# Estimates from a network trained on simulations for known or invented materials

ML-r2SCAN meta-GGA run on TiHfO4 (#8) finished: magnitude of the hydrostatic piezoelectric coefficient d_h = 4.13 pC/N